Estimated by a model fitted to DFT

| Formula | Method | Remark | Result |
|---|---|---|---|
| Cu2SnTe3(010) [Imm2] on Cu(111) [Fm-3m] | ML-predicted r²SCAN+rVV10 | - | work of separation (WoS) 1.35 J/m^2 |
| AlNbO4(001) [C2/m] on La2O2Te(101) [I4/mmm] | ML-predicted r²SCAN+rVV10 | - | work of separation (WoS) 0.62 J/m^2 |
| TiS2(0001) [P-3m1] on Lu2Si2O7(010) [C2/m] | ML-predicted r²SCAN+rVV10 | - | work of separation (WoS) 0.49 J/m^2 |
| Au(001) on CaF2(110) (fluorite structure) | ML-predicted r²SCAN+rVV10 | this method failed a lab check: a work of adhesion's change between two substrates | interfacial cleavage energy 0.53 J/m^2 |
| GaSb(100) [F-43m] on CaSe(100) [Fm-3m] | ML-predicted r²SCAN+rVV10 | - | work of separation (WoS) 0.69 J/m^2 |
| Pt(110) [Fm-3m] on SrAl4O7(110) [C2/c] | ML-predicted r²SCAN+rVV10 | this method failed a lab check: work of separation | work of separation (WoS) 1.9 J/m^2 |
| TiIr3(110) [Pm-3m] on RbF(100) [Fm-3m] | ML-predicted r²SCAN+rVV10 | this method failed a lab check: work of separation | work of separation (WoS) 0.63 J/m^2 |
| Ag(110) [Fm-3m] on SrGa4(112) [I4/mmm] | ML-predicted r²SCAN+rVV10 | - | work of separation (WoS) 1.6 J/m^2 |